According to ML-r2SCAN, quasi-harmonic to first order, Ba8Li3Cu4C3 [#67] has a r2SCAN-calculated average linear thermal expansivity at T = 300 K of 19.3 ppm/°C.
According to ML-r2SCAN, quasi-harmonic to first order, Dy2Co3NiB3 [#129] has a r2SCAN-calculated average linear thermal expansivity at T = 300 K of 8.4 ppm/°C.
According to ML-r2SCAN, quasi-harmonic to first order, GaNbO4 [#12] has a r2SCAN-calculated average linear thermal expansivity at T = 300 K of 3.9 ppm/°C.
According to ML-r2SCAN+rVV10, quasi-harmonic to first order, Zn3BaSe4 [#12] has a r2SCAN-calculated average linear thermal expansivity at T = 300 K of 13.2 ppm/°C.
At the ML-r2SCAN level, Ga8MgN7 [F-43m] shows an αV/3 at 300 K of 6.3 ppm/°C.
According to ML-r2SCAN, quasi-harmonic to first order, 6H-Ba3SmRu2O9 has a r2SCAN-calculated average linear thermal expansivity at T = 300 K of 8.4 ppm/°C.
At the ML-r2SCAN, quasi-harmonic to first order level, CeAcSbO2 [I4mm] shows a r2SCAN-calculated average linear thermal expansivity at T = 300 K of 12.1 ppm/°C.
At the ML-r2SCAN level, Eu5Si3 [I4/mcm] shows an αV/3 at 300 K of 13.9 ppm/°C.